Machine-learning estimates, not calculations

4H-SiC, Be interstitial migration, q=0; ML-estimated r²SCAN; migration barrier 1.86 eV
In2O3 (Ia-3), Re migration by the vacancy mechanism, bixbyite, on In's site, paired with a vacancy of In, charge -4; ML-predicted r²SCAN; migration barrier 2.53 eV
molybdenite (MoS2) (P63/mmc), C_S-Fe_i pair; surrogate HSE06 (remark: shallow levels aren't counted); transition level above valence band (+1/0) 0.25 eV
wurtzite GaN (P63mc), C_N-Cl_N pair; ML-HSE06; binding energy (positive if they attract) (Fermi level at the conduction band's bottom) 0.7 eV
ZnGaInO4 (P2/m), Fe_Ga-Na_In pair, ordered alloy phase; surrogate HSE06 (remark: shallow levels aren't counted); transition level above valence band (-1/-2) 1.19 eV
wurtzite ZnO (P63mc), In_Zn-C_i pair; surrogate HSE06 (remark: shallow levels aren't counted); transition level above valence band (+3/+2) 0.44 eV
zinc-blende AlAs, Co interstitial migration, q=0; ML-estimated r²SCAN; migration barrier 0.42 eV
2H-AlN, Sc_Al-Co_i pair; ML-estimated HSE06 (remark: shallow levels aren't counted); transition level above valence band (+3/+2) 0.12 eV
diamond-cubic Si, diffusion of the Y_Si-v_Si complex, q=+1; ML-estimated r²SCAN; migration barrier 2.32 eV
baddeleyite-type HfO2, Be_i-Fe_i pair; ML-HSE06 (remark: shallow levels aren't counted); transition level above valence band (+2/0) 4.28 eV
cubic diamond (C), Ge_C-Ni_i pair; ML-HSE06 (remark: shallow levels aren't counted); transition level below conduction band (0/-1) 1.05 eV
rutile SnO2 (P42/mnm), Fe on Sn's site next to interstitial H; surrogate HSE06 (remark: shallow levels aren't counted); transition level above valence band (+2/+1) 0.48 eV
monoclinic ZrO2, diffusion of the As_O-v_O complex, q=+1; estimated r²SCAN; migration barrier 2.61 eV
diamond-cubic Ge (Fd-3m), As on Ge's site next to Be on Ge's site; ML-predicted HSE06; binding energy (positive if they attract) (As_Ge(+1) + Be_Ge(-2) → As_Ge–Be_Ge(-1)) 0.74 eV
A-type La2O3, Hf_La-Se_O pair; ML-predicted HSE06; binding energy (positive if they attract) (Hf_La(+1) + Se_O(0) → Hf_La–Se_O(+1)) 0.67 eV
rock-salt MgO, Nb_Mg-Sc_Mg pair; ML-estimated HSE06; binding energy (positive if they attract) (Nb_Mg(+3) + Sc_Mg(+1) → Nb_Mg–Sc_Mg(+4)) -1.26 eV
fluorite-type CoSi2, diffusion of the Mo_Si-v_Si complex; estimated r²SCAN; migration barrier 2.17 eV
β-Ga2O3 (C2/m), Sr on Ga's site next to interstitial O; ML-estimated HSE06 (remark: shallow levels aren't counted); transition level above valence band (+1/0) 0.84 eV
β-Si3N4 (P63/m), In_Si-Ti_Si pair; surrogate HSE06; binding energy (positive if they attract) (between neutral defects) 0.11 eV
SnO (P4/nmm), W migration by the interstitial mechanism, tetragonal, charge +1; estimated r²SCAN; migration barrier 1.13 eV
cubic Y2O3 (Ia-3), Ca_Y-Zn_Y pair; estimated HSE06; binding energy (positive if they attract) (Ca_Y(0) + Zn_Y(+1) → Ca_Y–Zn_Y(+1)) 0.86 eV
α-quartz GeO2 (P3121), W on Ge's site next to interstitial Ni; ML-predicted HSE06; binding energy (positive if they attract) (W_Ge(+2) + Ni_i(0) → W_Ge–Ni_i(+2)) 0.27 eV
zinc-blende Si0.5Ge0.5 (F-43m), C_Si-Ca_Si pair, ordered alloy phase; estimated HSE06; binding energy (positive if they attract) (C_Si(0) + Ca_Si(-1) → C_Si–Ca_Si(-1)) 0.57 eV
zinc-blende GaAs (F-43m), Ga on As's site next to interstitial K; ML-HSE06 (remark: shallow levels aren't counted); transition level above valence band (0/-1) 0.41 eV
ordered Hf0.5Zr0.5O2 (Pc), Fe_Hf-v_Hf pair, ordered alloy phase; ML-predicted HSE06; binding energy (positive if they attract) (Fe_Hf(-1) + v_Hf(-1) → Fe_Hf–v_Hf(-2)) 0.27 eV
zinc-blende ZnS, C_Zn-Si_Zn pair; ML-estimated HSE06 (remark: shallow levels aren't counted); transition level above valence band (+2/0) 2.08 eV
CuAu-I ordered InGaAs2 (P-4m2), C on In's site next to Si on Ga's site, an ordered alloy; estimated HSE06 (remark: shallow levels aren't counted); transition level above valence band (+2/+1) 0.61 eV
rutile TiO2, diffusion of the Y_Ti-v_Ti complex, q=-5; ML-estimated r²SCAN; migration barrier 2 eV
zinc-blende BAs, Br interstitial migration, q=-1; surrogate HSE06; migration barrier 1.59 eV
BeO (P63mc), Cl migration by the vacancy mechanism, wurtzite, on O's site, paired with a vacancy of O, charge +3; estimated r²SCAN; migration barrier 2.8 eV
alpha-Al2O3 (R-3c), Ti on Al's site next to interstitial Cu; estimated HSE06; binding energy (positive if they attract) (between neutral defects) 2.78 eV
rhombohedral LaAlO3 (R-3c), Ba on La's site next to Na on La's site; estimated HSE06 (remark: shallow levels aren't counted); transition level above valence band (+1/0) 0.17 eV